Task: estimate the ML-r²SCAN+rVV10 with HSE06 band edges result for an Ir (100) contact to single-layer GeS (remark: this method failed a lab check).
Answer: n-type Schottky barrier 0.9 eV

Task: estimate the ML-r²SCAN+rVV10 with HSE06 band edges result for a TiC (100) contact to single-layer Bi$_{2}$Te$_{3}$ (remark: this method failed a lab check).
Answer: n-type Schottky barrier -0.5 eV

Q: What does ML-r²SCAN+rVV10 with HSE06 band edges give for a TiN (110) contact to single-layer GaSe (remark: this method failed a lab check)?
A: The n-type Schottky barrier is 0.9 eV.

Q: What does ML-r²SCAN+rVV10 with HSE06 band edges give for monolayer PtS2 on VN(100) (remark: this method failed a lab check)?
A: The n-type Schottky barrier is 0.7 eV.

Task: estimate the ML-r²SCAN+rVV10 with HSE06 band edges result for a Cr (110) contact to single-layer PdS$_{2}$ (remark: this method failed a lab check).
Answer: n-type Schottky barrier 1.1 eV

Q: What does ML-r²SCAN+rVV10 with HSE06 band edges give for a VTe$_{2}$ contact to single-layer WSSe (Se side down) (remark: this method failed a lab check)?
A: The n-type Schottky barrier is 1.5 eV.

Q: What does ML-r²SCAN+rVV10 with HSE06 band edges give for a Sb (0001) contact to single-layer GeSe (remark: this method failed a lab check)?
A: The n-type Schottky barrier is 1.0 eV.

Q: What does ML-r²SCAN+rVV10 with HSE06 band edges give for monolayer WSi2N4 on Cu(111) (remark: this method failed a lab check)?
A: The n-type Schottky barrier is 1.2 eV.

Task: estimate the ML-r²SCAN+rVV10 with HSE06 band edges result for a VN (100) contact to single-layer WSSe (S side down) (remark: this method failed a lab check).
Answer: n-type Schottky barrier 0.2 eV

Task: estimate the ML-r²SCAN+rVV10 with HSE06 band edges result for an Au (111) contact to single-layer antimonene (remark: this method failed a lab check).
Answer: n-type Schottky barrier 0.8 eV

Task: estimate the ML-r²SCAN+rVV10 with HSE06 band edges result for a Pt (111) contact to single-layer HfSe$_{2}$ (remark: this method failed a lab check).
Answer: n-type Schottky barrier 0.5 eV

Q: What does ML-r²SCAN+rVV10 with HSE06 band edges give for an In (101) contact to single-layer WSSe (S side down) (remark: this method failed a lab check)?
A: The n-type Schottky barrier is 0.2 eV.

Task: estimate the ML-r²SCAN+rVV10 with HSE06 band edges result for monolayer WSSe (Se side down) on Ni(100) (remark: this method failed a lab check).
Answer: n-type Schottky barrier 1.0 eV

Task: estimate the ML-r²SCAN+rVV10 with HSE06 band edges result for monolayer SnS2 on Bi(01-12) (remark: this method failed a lab check).
Answer: n-type Schottky barrier 0.2 eV

Task: estimate the ML-r²SCAN+rVV10 with HSE06 band edges result for a CoSi$_{2}$ (111) contact to single-layer MoSSe (S side down) (remark: this method failed a lab check).
Answer: n-type Schottky barrier 0.8 eV

Task: estimate the ML-r²SCAN+rVV10 with HSE06 band edges result for a MoSi$_{2}$ (110) contact to single-layer MoSSe (S side down) (remark: this method failed a lab check).
Answer: n-type Schottky barrier 0.4 eV

Task: estimate the ML-r²SCAN+rVV10 with HSE06 band edges result for monolayer SnS on Nb2CS2 (remark: this method failed a lab check).
Answer: n-type Schottky barrier 1.9 eV

Q: What does ML-r²SCAN+rVV10 with HSE06 band edges give for a Ru (10$\bar{1}$0) contact to single-layer ZrS$_{3}$ (remark: this method failed a lab check)?
A: The n-type Schottky barrier is 0.2 eV.

Task: estimate the ML-r²SCAN+rVV10 with HSE06 band edges result for a ZrSiS contact to single-layer WSe$_{2}$ (remark: this method failed a lab check).
Answer: n-type Schottky barrier 1.4 eV

Q: What does ML-r²SCAN+rVV10 with HSE06 band edges give for a HfN (100) contact to single-layer SnSe$_{2}$ (remark: this method failed a lab check)?
A: The n-type Schottky barrier is 0.0 eV.

Q: What does ML-r²SCAN+rVV10 with HSE06 band edges give for a Ni (111) contact to single-layer ZrSe$_{2}$ (remark: this method failed a lab check)?
A: The n-type Schottky barrier is 0.3 eV.

Q: What does ML-r²SCAN+rVV10 with HSE06 band edges give for monolayer ZrSe2 on PdBi2 (remark: this method failed a lab check)?
A: The n-type Schottky barrier is 0.2 eV.

Q: What does ML-r²SCAN+rVV10 with HSE06 band edges give for a Pb (110) contact to single-layer GaTe (remark: this method failed a lab check)?
A: The n-type Schottky barrier is 0.4 eV.

Q: What does ML-r²SCAN+rVV10 with HSE06 band edges give for a RuO$_{2}$ (110) contact to single-layer WSe$_{2}$ (remark: this method failed a lab check)?
A: The n-type Schottky barrier is 1.6 eV.